At the ML-DFT (r2SCAN) level, Sr5OSe4 (I4) shows a low-frequency dielectric constant of 13.

At the ML-r²SCAN+U and HSE06 level, ErScTeO6 (P-31c) shows a low-frequency dielectric constant of 13.

At the ML-r²SCANh level, Sn$_{2}$CaS$_{3}$ (P4bm) shows a low-frequency dielectric constant of 99.

According to ML-r²SCAN and r²SCAN+rVV10, KP$_{3}$ (C2) has a low-frequency dielectric constant of 8.